Output of a DFT surrogate for possibly hypothetical materials (not simulated directly).

orthorhombic ordered LaIn1.5Ga0.5 (Pmm2, no. 25); ML-r2SCAN; imaginary part of the dielectric constant due to interband transitions at 1.5 eV: 24.9
Hf2Ir5Rh (Pbam); ML-r2SCAN; imaginary part of the dielectric constant due to interband transitions at 1.5 eV: 30.1
Zr3Cu2Zn (Cmmm); ML-r2SCAN; imaginary part of the dielectric constant due to interband transitions at 1.5 eV: 22.8
Ti6Mn5Rh (Immm); ML-r2SCAN; imaginary part of the dielectric constant due to interband transitions at 1.5 eV: 22.8
Ba9Ge3N2 (P-3m1); ML-r2SCAN; imaginary part of the dielectric constant due to interband transitions at 1.5 eV: 11.4
tetragonal SnZr2Y (I4/mmm, no. 139); ML-r2SCAN; imaginary part of the dielectric constant due to interband transitions at 1.5 eV: 24.9
orthorhombic Bi3Pd4La2 (Cmce, no. 64); ML-r2SCAN; imaginary part of the dielectric constant due to interband transitions at 1.5 eV: 21.1
orthorhombic Al3Sb2Se (Immm, no. 71); ML-r2SCAN; imaginary part of the dielectric constant due to interband transitions at 1.5 eV: 5.79
Ba2MgPd3Sb4 (P-4m2); ML-r2SCAN+rVV10; imaginary part of the dielectric constant due to interband transitions at 1.5 eV: 8.0
cubic AlIrLa4 (F-43m, no. 216); ML-r2SCAN; imaginary part of the dielectric constant due to interband transitions at 1.5 eV: 29.7
NbRh2Te2Se (P21/m); ML-r2SCAN+rVV10; imaginary part of the dielectric constant due to interband transitions at 1.5 eV: 12.3
monoclinic AuRh5Pd4In5Mn (P2_1/c, no. 14); ML-r2SCAN; imaginary part of the dielectric constant due to interband transitions at 1.5 eV: 24.3
tetragonal Y5PdSb (P4/mmm, no. 123); ML-r2SCAN; imaginary part of the dielectric constant due to interband transitions at 1.5 eV: 19.9
tetragonal AlZnTiZr (P4mm, no. 99); ML-r2SCAN; imaginary part of the dielectric constant due to interband transitions at 1.5 eV: 22.9
rhombohedral Rh4HfSc3 (R-3m, no. 166); ML-r2SCAN; imaginary part of the dielectric constant due to interband transitions at 1.5 eV: 14.0
orthorhombic Cu8Ca3As (Ibam, no. 72); ML-r2SCAN; imaginary part of the dielectric constant due to interband transitions at 1.5 eV: 22.0
tetragonal In4MnAu (P4/mmm, no. 123); ML-r2SCAN; imaginary part of the dielectric constant due to interband transitions at 1.5 eV: 31.9
La6Al12Zn9NiPd2 (P-4m2); ML-r2SCAN; imaginary part of the dielectric constant due to interband transitions at 1.5 eV: 24.5
orthorhombic Cu3Ca2 (Cmce, no. 64); ML-r2SCAN; imaginary part of the dielectric constant due to interband transitions at 1.5 eV: 14.0
InPt5 (Cmmm); ML-r2SCAN; imaginary part of the dielectric constant due to interband transitions at 1.5 eV: 34.7
orthorhombic Ga2Pd10Mg (Fmmm, no. 69); ML-r2SCAN; imaginary part of the dielectric constant due to interband transitions at 1.5 eV: 26.0
monoclinic Y4Si2NiGe6 (P2/m, no. 10); ML-r2SCAN; imaginary part of the dielectric constant due to interband transitions at 1.5 eV: 26.4
cubic GaZnRuNi (F-43m, no. 216); ML-r2SCAN; imaginary part of the dielectric constant due to interband transitions at 1.5 eV: 21.7
HfNbSe4 (P2/m); ML-r2SCAN+rVV10; imaginary part of the dielectric constant due to interband transitions at 1.5 eV: 10.7